Surrogate-model predictions

Calculations on F at a site normally held by C and Be substituting for C side by side in 4H-SiC with ML-estimated HSE06 (remark: shallow levels aren't counted) yield a thermodynamic +1/0 level above the valence band of 1.75 eV. With estimated HSE06, we obtain for the nearest-neighbour configuration of Mg on the Sn sublattice and Y occupying one Sn site in α-SnO (P4/nmm) (remark: shallow levels aren't counted) an energy of the +1/-1 transition above the valence band top of 0.22 eV. With ML-estimated HSE06, we obtain for the As_Mg-Ga_O pair in rock-salt MgO (remark: shallow levels aren't counted) a transition level above valence band (+3/+2) of 1.81 eV. Calculations on Ag on Hf's site next to W on Hf's site in HfO2 (Pca21) with estimated HSE06 (remark: shallow levels aren't counted) yield a transition level above valence band (-6/-7) of 5.65 eV. With ML-estimated HSE06, we obtain for interstitial Cu next to interstitial Cu in bulk hexagonal BN (remark: shallow levels aren't counted) a transition level for +4/+3 relative to the VBM of 0.03 eV. With surrogate HSE06, we obtain for an interstitial Cl atom adjacent to P at a site normally held by O in rutile GeO2 (remark: shallow levels aren't counted) a thermodynamic charge transition level (+1/0) from the valence band of 1.72 eV. Calculations on C on O's site next to Sr on Si's site in hafnon, HfSiO4 with surrogate HSE06 (remark: shallow levels aren't counted) yield a ε(0/-1) − E_V of 4.26 eV. Calculations on a nearest-neighbor pair of Sn replacing a Ga atom and F in place of one N atom in wurtzite GaN (P63mc) with ML-predicted HSE06 (remark: shallow levels aren't counted) yield a transition level above valence band (+3/+1) of 1.44 eV.